CoAu2Te5 in I222
functional: ML-HSE06 hybrid DFT
predicted band gap: 0.0 eV

Ag6Zn3P4Se16 in P-3
functional: ML-HSE06 hybrid DFT
predicted band gap: 2.0 eV

CsKCu2F6 in P2_1/m
functional: ML-HSE06 hybrid DFT
predicted band gap: 4.4 eV

Ac5Tc2O12 in C2/m
functional: ML-HSE06+D3
predicted band gap: 1.3 eV

Sc2Hf3Si4 in P2_1/c
functional: ML-HSE06 hybrid DFT
predicted band gap: 0.0 eV

Hf2AlB6 in P6/mmm
functional: ML-HSE06 hybrid DFT
predicted band gap: 0.0 eV

Zr3As4 in I-43d
functional: ML-HSE06 hybrid DFT
predicted band gap: 0.0 eV

BaCu7O8 in P3m1
functional: ML-HSE06 hybrid DFT
predicted band gap: 2.2 eV